compound  symmetry  system  functional  remark  result
Pr4 Pt7  C222  -  ML-r2SCAN  -  Drude plasma energy ħΩ_p 2.6 eV
crystalline Os gate electrode on amorphous HfSiO4  -  -  ML-r2SCAN  a learned potential made the glass; this method failed a lab check  WF_eff 5.0 eV
Ba2 Eu1 O6 Ru1  C2/m  -  ML-G0W0 with spin-orbit coupling  -  predicted electronic band gap 1.7 eV
Ca4 Ga2 O7  P6_3/mmc  -  ML-HSE06  -  electronic contribution to the dielectric constant 3.1
Tc3Ca on amorphous ZrO2  -  -  ML-r2SCAN  a learned potential made the glass; this method failed a lab check  WF_eff 3.6 eV
CsFeI4  C2  -  ML-HSE06  -  electronic contribution to the dielectric constant 3.9
F1 H2 O2 Tl1  C2  -  ML-r2SCAN+rVV10  -  heat of formation -1.2 eV per atom
LaAl19In2Fe2  P21/c  Al and In on each other's sites, charge: 0  ML-r2SCAN  -  antisite pair formation energy (nearby sites) 0.1 eV
Ge1 N1 Nb8 Ni4  R-3m  -  ML-r2SCAN  -  average linear thermal expansion coefficient at 300 K 7 ×10⁻⁶ K⁻¹
N2 Nb2 Zr1  C2/m  -  ML-r2SCAN  -  electron-phonon resistivity at 300 K 31 micro-ohm cm
Mg2 U1  Fd-3m  -  ML-r2SCAN  -  Drude plasma energy ħΩ_p 2.7 eV
Ga2SbP  I-42d  neutral Sb vacancy, Sb-rich  ML-r2SCAN+rVV10  -  ΔE_f 3.5 eV
(10-14) Ac1 Ag1 S2 surface  R-3m  -  ML-r2SCAN  -  VBM depth below vacuum 5.0 eV
F12 K3 Rb1 V2 Zn1  P4_2/nnm  -  ML-r2SCAN+U  -  effective mass of electrons 35 mₑ
β-Ga2O3/β-Al1.5In0.5O3 interface (substrate: β-AlGaO3(010))  -  -  an ML model of a dielectric-dependent hybrid with spin–orbit coupling  this method failed a lab check  conduction-band offset (β-Al1.5In0.5O3 minus β-Ga2O3) 0.8 eV
La1 Pr1 S3  Pnma  Mg_La, in the growth that favours it most  ML-r2SCAN with HSE06 band edges  further charges may be stable  defect formation energy with E_F halfway between the VBM and CBM 1.3 eV
S19 Sm10  P4_2/n  -  ML-r2SCAN  -  heat of formation -2.1 eV per atom
Si0.8125Ge0.1875/Ge interface (substrate: GaAs(001))  -  -  ML-HSE06 with spin–orbit coupling  this method failed a lab check  valence-band offset (Si0.8125Ge0.1875 minus Ge) -0.5 eV
Cr5B3(001) [I4/mcm]/CdF2(110) [Fm-3m], fit 2  -  -  ML-r2SCAN+rVV10  this method failed a lab check  W_sep 2.4 J m⁻²
amorphous Ge13Ni39B48  -  -  ML-r2SCAN  a learned potential made the glass  static dielectric constant ε_0 15
Al4 Ga1 P5  Imm2  Si_Al  ML-HSE06  further charges may be stable  ε(+1/0) − E_v 2.2 eV
BaCaCu(NbO4)2  P-1  -  ML-r2SCAN  -  effective mass of a hole (m*_h) 6 mₑ
BaIn2O4  Fd-3m  -  ML-HSEsol  -  predicted electronic band gap 3.1 eV
RbUNi3Br6Cl6  P21  -  ML-r2SCAN+U  -  effective mass of electrons 20 mₑ